Machine-learned estimates follow: all values approximate what the named method would give, and none is a calculation or measurement. Some random noise has been added.

The interfacial dopant segregation energy obtained with ML-predicted r2SCAN for an interstitial Au atom placed at the amorphous Ga2O3-on-Si3Ge(001) interface (remark: an idealized interface; a learned potential made the glass) is -1.71 eV.
With the ML-predicted r2SCAN functional, the solute segregation energy (energy with the dopant at its preferred interface site less that with it in the semiconductor) for the Zn interstitial at an interface site in the YGa2 (relaxed from COD 1523117)/SiGe(001) stack (remark: an idealized interface) works out to about -0.6 eV.
ML-predicted r2SCAN predicts the solute segregation energy (energy with the dopant at its preferred interface site less that with it in the semiconductor) for an interface between Mg (hcp) and Si(110) containing a substitutional Sb atom (remark: an idealized interface) to be -0.86 eV.
Within the ML-predicted r2SCAN approximation, the segregation energy (dopant energy at the best interface site minus that inside the semiconductor) for the vanadium interstitial at the amorphous SiO2/Si(001) interface (remark: an idealized interface; a learned potential made the glass) takes the value 0.5 eV.
For the interfacial segregation energy for C substituting for Si at the buried interface of Gd3Si5-covered Si(110) (remark: an idealized interface), the ML-predicted r2SCAN value is about -1.4 eV.
The ML-predicted r2SCAN value of the minimum segregation energy (interface minus semiconductor interior, at the most favourable site) for a substitutional N atom where Ni3Ge meets Si(001) (remark: an idealized interface) is about -2.60 eV.
With ML-predicted r2SCAN, the segregation energy per dopant atom for a single Ta interstitial placed at the Er-on-Si(111) interface (remark: an idealized interface) is about -1.27 eV.
Question: For the Cr interstitial placed at the ErSi-on-Ge(110) interface (remark: an idealized interface), what is the segregation energy (final minus initial energy as the dopant leaves the semiconductor interior for the best interface site) in ML-predicted r2SCAN? Answer: -2.95 eV.
In the ML-predicted r2SCAN description of Mg on the Si sublattice sitting between the Hf5Ge3 film and the Si(001) surface (remark: an idealized interface), the segregation energy (negative when the best interface site is more stable than a site inside the semiconductor) is -3.2 eV.
For the segregation energy (final minus initial energy as the dopant leaves the semiconductor interior for the best interface site) of Cr at an interstitial site at the Si(110) face beneath a layer of Os (hcp) (remark: an idealized interface), ML-predicted r2SCAN yields -1.4 eV.
ML-predicted r2SCAN | a substitutional P atom at the interface of Si(111) with an overlayer of Ru (remark: an idealized interface) | segregation energy (best interface site versus semiconductor bulk, negative values favour pile-up) | about -0.95 eV
The ML-predicted r2SCAN interface segregation energy for an interstitial Cl atom at the interface of W on Si(111) (remark: an idealized interface) is about -2.1 eV.
With exchange and correlation described by ML-predicted r2SCAN, the interface segregation energy (referenced to the dopant inside the semiconductor, negative if the best interface site attracts it) for a single P atom replacing Ge at an interface site in the Hf3Si2/Ge(111) stack (remark: an idealized interface) is about -1.76 eV.
Density functional theory with ML-predicted r2SCAN puts the best-site segregation energy for interstitial Mo where WGe2 meets Si(111) (remark: an idealized interface) at about -1.6 eV.
The best-site segregation energy for an interstitial Pd atom in the interfacial region of CuGa2 (relaxed from COD 1524302)/SiGe(001) (remark: an idealized interface), according to ML-predicted r2SCAN, is -2.2 eV.
